Note: every value here is a machine-learned estimate of the named method's result; none was calculated or measured. Some random noise has been added.

The segregation energy per dopant atom that ML-predicted r2SCAN assigns to one Ag atom in an interstitial position at an interface site in the TaIr3/Si(001) stack (remark: an idealized interface) is about -1.3 eV.
Going by ML-predicted r2SCAN, the segregation energy (dopant energy at the best interface site minus that inside the semiconductor) for an interface between ScRh3 and Si(001) containing W at an interstitial site (remark: an idealized interface) should be -2.87 eV.
What does ML-predicted r2SCAN give for the segregation energy (minimum dopant energy over interface sites minus its energy within the semiconductor) of one Au atom in an interstitial position located at the SiGe(001)/amorphous Ti0.8B0.2O1.63N0.18 boundary (remark: an idealized interface; a learned potential made the glass)? about -1.0 eV.
Using ML-predicted r2SCAN, we find that the dopant segregation energy for C on a host lattice site placed at the Ta5Si3-on-SiGe(001) interface (remark: an idealized interface) is -1.30 eV.
In ML-predicted r2SCAN, the segregation energy associated with S occupying one Si site at the Si(001) face beneath a layer of ScAs (remark: an idealized interface) is about -1.73 eV.
For the CaPb3/Si(001) interface with Zn at an interstitial site (remark: an idealized interface), ML-predicted r2SCAN gives the interface segregation energy as -1.9 eV.
This section concerns B occupying one Ge site at the buried interface of WSi2-covered Ge(110) (remark: an idealized interface), whose segregation energy (energy change on moving the dopant from inside the semiconductor to its most stable interface site) in ML-predicted r2SCAN is -0.33 eV.
ML-predicted r2SCAN predicts the interfacial dopant segregation energy for an interstitial Li atom sitting between the Er3Si5 film and the Ge(110) surface (remark: an idealized interface) to be -1.30 eV.
Turning to a single N interstitial at an interface site in the ZrC/SiGe(001) stack (remark: an idealized interface), the ML-predicted r2SCAN best-site segregation energy amounts to -1.8 eV.
System: one B atom in an interstitial position at the interface that SiGe(110) forms with Mn5Ge3 (remark: an idealized interface); functional: ML-predicted r2SCAN; segregation energy (dopant energy at the best interface site minus that inside the semiconductor): -3.75 eV.
